# Approximate values from a learned model for materials that may not exist

formula & theory & remark & result \\
\hline
Al$_{0.75}$Ga$_{0.25}$As$_{0.5625}$Sb$_{0.4375}$/Mg$_{0.5625}$Hg$_{0.4375}$Se interface, coherently strained to (110)-oriented AlAs & ML-HSE06+SOC & this method failed a lab check & conduction-band offset (Hg$_{0.4375}$Mg$_{0.5625}$Se minus Al$_{0.75}$Ga$_{0.25}$As$_{0.5625}$Sb$_{0.4375}$) -0.64 eV \\
InSb$_{0.1875}$As$_{0.8125}$/Al$_{0.8125}$Ga$_{0.1875}$As$_{0.25}$Sb$_{0.75}$ interface, coherently strained to (001)-oriented InAs & ML-HSE06+SOC & this method failed a lab check & conduction-band offset (Al$_{0.8125}$Ga$_{0.1875}$As$_{0.25}$Sb$_{0.75}$ minus InAs$_{0.8125}$Sb$_{0.1875}$) 1.23 eV \\
Al$_{0.8125}$In$_{0.1875}$As/Al$_{0.875}$In$_{0.125}$As interface, coherently strained to (001)-oriented GaAs & ML-HSE06+SOC & this method failed a lab check & conduction-band offset (In$_{0.125}$Al$_{0.875}$As minus In$_{0.1875}$Al$_{0.8125}$As) -0.02 eV \\
Cd$_{0.3125}$Hg$_{0.6875}$Te/CdTe$_{0.6875}$Se$_{0.3125}$ interface, coherently strained to (001)-oriented CdTe & ML-HSE06+SOC & this method failed a lab check & conduction-band offset (CdSe$_{0.3125}$Te$_{0.6875}$ minus Hg$_{0.6875}$Cd$_{0.3125}$Te) 0.57 eV \\
CdS0.1875Se0.8125/In0.25Al0.75As on CdSe(001) & ML-HSE06+SOC & this method failed a lab check & conduction-band offset (In$_{0.25}$Al$_{0.75}$As minus CdS$_{0.1875}$Se$_{0.8125}$) 0.79 eV \\
Ga$_{0.8125}$Al$_{0.1875}$Sb/In$_{0.5}$Al$_{0.4375}$Ga$_{0.0625}$P interface, coherently strained to (001)-oriented AlP$_{0.1875}$Sb$_{0.8125}$ & ML-HSE06+SOC & this method failed a lab check & conduction-band offset (In$_{0.5}$Al$_{0.4375}$Ga$_{0.0625}$P minus Al$_{0.1875}$Ga$_{0.8125}$Sb) -0.37 eV \\
Si0.0625Ge0.9375/Zn0.5625Cd0.4375S on Si(110) & ML-HSE06+SOC & this method failed a lab check & conduction-band offset (Zn$_{0.5625}$Cd$_{0.4375}$S minus Si$_{0.0625}$Ge$_{0.9375}$) -0.11 eV \\
Ga$_{0.8125}$In$_{0.1875}$As/In$_{0.3125}$Al$_{0.6875}$As$_{0.1875}$P$_{0.8125}$ interface, coherently strained to (110)-oriented Ge & ML-HSE06+SOC & this method failed a lab check & conduction-band offset (In$_{0.3125}$Al$_{0.6875}$As$_{0.1875}$P$_{0.8125}$ minus In$_{0.1875}$Ga$_{0.8125}$As) 0.23 eV \\
GaSb/GaP$_{0.4375}$As$_{0.5625}$ interface, coherently strained to (001)-oriented In$_{0.4375}$Ga$_{0.5625}$P & ML-HSE06+SOC & this method failed a lab check & conduction-band offset (GaAs$_{0.5625}$P$_{0.4375}$ minus GaSb) 0.13 eV \\
Zn$_{0.8125}$Mg$_{0.1875}$Se$_{0.1875}$Te$_{0.8125}$/In$_{0.625}$Ga$_{0.375}$P$_{0.5}$Sb$_{0.5}$ interface, coherently strained to (001)-oriented ZnSe$_{0.125}$Te$_{0.875}$ & ML-HSE06+SOC & this method failed a lab check & conduction-band offset (In$_{0.625}$Ga$_{0.375}$P$_{0.5}$Sb$_{0.5}$ minus Zn$_{0.8125}$Mg$_{0.1875}$Se$_{0.1875}$Te$_{0.8125}$) -0.77 eV \\
In$_{0.375}$Ga$_{0.625}$As$_{0.5625}$P$_{0.4375}$/Ga$_{0.625}$In$_{0.375}$As interface, coherently strained to (001)-oriented Ge & ML-HSE06+SOC & this method failed a lab check & conduction-band offset (In$_{0.375}$Ga$_{0.625}$As minus In$_{0.375}$Ga$_{0.625}$As$_{0.5625}$P$_{0.4375}$) -0.25 eV \\
Ga$_{0.5}$In$_{0.5}$As/MgS interface, coherently strained to (001)-oriented GaAs$_{0.5625}$P$_{0.4375}$ & ML-HSE06+SOC & this method failed a lab check & conduction-band offset (MgS minus In$_{0.5}$Ga$_{0.5}$As) 0.84 eV \\
InSb$_{0.4375}$P$_{0.5625}$/Al$_{0.125}$In$_{0.875}$As interface, coherently strained to (001)-oriented In$_{0.125}$Al$_{0.875}$Sb & ML-HSE06+SOC & this method failed a lab check & conduction-band offset (In$_{0.875}$Al$_{0.125}$As minus InP$_{0.5625}$Sb$_{0.4375}$) -0.31 eV \\
In0.25Al0.4375Ga0.3125N/In0.0625Ga0.9375N on Al0.1875Ga0.8125N(10−10) & ML-HSE06+SOC & this method failed a lab check & conduction-band offset (In$_{0.0625}$Ga$_{0.9375}$N minus In$_{0.25}$Al$_{0.4375}$Ga$_{0.3125}$N) 0.06 eV \\
Al$_{0.3125}$Ga$_{0.6875}$As$_{0.4375}$P$_{0.5625}$/ZnSe$_{0.875}$S$_{0.125}$ interface, coherently strained to (001)-oriented GaAs & ML-HSE06+SOC & this method failed a lab check & conduction-band offset (ZnS$_{0.125}$Se$_{0.875}$ minus Al$_{0.3125}$Ga$_{0.6875}$As$_{0.4375}$P$_{0.5625}$) -0.14 eV \\
InAs/In$_{0.9375}$Ga$_{0.0625}$As$_{0.25}$P$_{0.75}$ interface, coherently strained to (001)-oriented InP & ML-HSE06+SOC & this method failed a lab check & conduction-band offset (In$_{0.9375}$Ga$_{0.0625}$As$_{0.25}$P$_{0.75}$ minus InAs) 0.36 eV \\
Ga$_{0.125}$In$_{0.875}$As/In$_{0.1875}$Al$_{0.8125}$As$_{0.1875}$Sb$_{0.8125}$ interface, coherently strained to (001)-oriented GaAs & ML-HSE06+SOC & this method failed a lab check & conduction-band offset (In$_{0.1875}$Al$_{0.8125}$As$_{0.1875}$Sb$_{0.8125}$ minus In$_{0.875}$Ga$_{0.125}$As) 0.61 eV \\
In$_{0.3125}$Al$_{0.3125}$Ga$_{0.375}$P/AlP interface, coherently strained to (001)-oriented In$_{0.75}$Ga$_{0.25}$As$_{0.9375}$Sb$_{0.0625}$ & ML-HSE06+SOC & this method failed a lab check & conduction-band offset (AlP minus In$_{0.3125}$Al$_{0.3125}$Ga$_{0.375}$P) -0.23 eV \\
In0.6875Ga0.3125As/Al0.8125Ga0.1875Sb on InAs(001) & ML-HSE06+SOC & this method failed a lab check & conduction-band offset (Al$_{0.8125}$Ga$_{0.1875}$Sb minus In$_{0.6875}$Ga$_{0.3125}$As) 1.34 eV \\
AlAs0.875Sb0.125/In0.5625Al0.4375As on InAs(001) & ML-HSE06+SOC & this method failed a lab check & conduction-band offset (In$_{0.5625}$Al$_{0.4375}$As minus AlAs$_{0.875}$Sb$_{0.125}$) -0.27 eV \\
Hg0.375Cd0.625S0.3125Se0.6875/GaSb on InAs(001) & ML-HSE06+SOC & this method failed a lab check & conduction-band offset (GaSb minus Hg$_{0.375}$Cd$_{0.625}$S$_{0.3125}$Se$_{0.6875}$) 0.97 eV \\
GaSb/In0.875Al0.125As0.875Sb0.125 on InAs(001) & ML-HSE06+SOC & this method failed a lab check & conduction-band offset (In$_{0.875}$Al$_{0.125}$As$_{0.875}$Sb$_{0.125}$ minus GaSb) -0.76 eV \\
ZnSe/ZnS$_{0.125}$Se$_{0.8125}$Te$_{0.0625}$ interface, coherently strained to (001)-oriented In$_{0.0625}$Al$_{0.9375}$As & ML-HSE06+SOC & this method failed a lab check & conduction-band offset (ZnS$_{0.125}$Se$_{0.8125}$Te$_{0.0625}$ minus ZnSe) 0.01 eV \\
Ga$_{0.875}$In$_{0.125}$N/Mg$_{0.0625}$Cd$_{0.0625}$Zn$_{0.875}$O interface, coherently strained to (0001)-oriented Al$_{0.5}$Ga$_{0.5}$N & ML-HSE06+SOC & this method failed a lab check & conduction-band offset (Mg$_{0.0625}$Cd$_{0.0625}$Zn$_{0.875}$O minus In$_{0.125}$Ga$_{0.875}$N) -0.09 eV \\
Ga$_{0.5}$In$_{0.5}$Sb/MgS$_{0.5}$Se$_{0.3125}$Te$_{0.1875}$ interface, coherently strained to (001)-oriented InAs & ML-HSE06+SOC & this method failed a lab check & conduction-band offset (MgS$_{0.5}$Se$_{0.3125}$Te$_{0.1875}$ minus In$_{0.5}$Ga$_{0.5}$Sb) 0.55 eV \\
Ga$_{0.5}$In$_{0.5}$Sb/In$_{0.4375}$Al$_{0.375}$Ga$_{0.1875}$Sb interface, coherently strained to (001)-oriented AlSb & ML-HSE06+SOC & this method failed a lab check & conduction-band offset (In$_{0.4375}$Al$_{0.375}$Ga$_{0.1875}$Sb minus In$_{0.5}$Ga$_{0.5}$Sb) 0.39 eV \\
GaSb/In$_{0.375}$Al$_{0.625}$As$_{0.9375}$P$_{0.0625}$ interface, coherently strained to (110)-oriented InP & ML-HSE06+SOC & this method failed a lab check & conduction-band offset (In$_{0.375}$Al$_{0.625}$As$_{0.9375}$P$_{0.0625}$ minus GaSb) -0.09 eV \\
Zn$_{0.875}$Mg$_{0.125}$O/In$_{0.0625}$Al$_{0.75}$Ga$_{0.1875}$N interface, coherently strained to (0001)-oriented Al$_{0.375}$Ga$_{0.625}$N & ML-HSE06+SOC & this method failed a lab check & conduction-band offset (In$_{0.0625}$Al$_{0.75}$Ga$_{0.1875}$N minus Mg$_{0.125}$Zn$_{0.875}$O) 0.91 eV \\
AlP$_{0.75}$As$_{0.25}$/Ga$_{0.8125}$Al$_{0.1875}$As interface, coherently strained to (001)-oriented GaAs & ML-HSE06+SOC & this method failed a lab check & conduction-band offset (Al$_{0.1875}$Ga$_{0.8125}$As minus AlAs$_{0.25}$P$_{0.75}$) 0.38 eV \\
In$_{0.1875}$Al$_{0.0625}$Ga$_{0.75}$As/GaP interface, coherently strained to (001)-oriented GaAs & ML-HSE06+SOC & this method failed a lab check & conduction-band offset (GaP minus In$_{0.1875}$Al$_{0.0625}$Ga$_{0.75}$As) 0.15 eV \\
Ga$_{0.875}$Al$_{0.125}$Sb/Cd$_{0.9375}$Mg$_{0.0625}$S$_{0.875}$Te$_{0.125}$ interface, coherently strained to (001)-oriented InP & ML-HSE06+SOC & this method failed a lab check & conduction-band offset (Cd$_{0.9375}$Mg$_{0.0625}$S$_{0.875}$Te$_{0.125}$ minus Al$_{0.125}$Ga$_{0.875}$Sb) -0.80 eV \\
In0.8125Al0.1875As/In0.625Al0.375As on In0.81Al0.19As(001) & ML-HSE06+SOC & this method failed a lab check & conduction-band offset (In$_{0.625}$Al$_{0.375}$As minus In$_{0.8125}$Al$_{0.1875}$As) 0.24 eV \\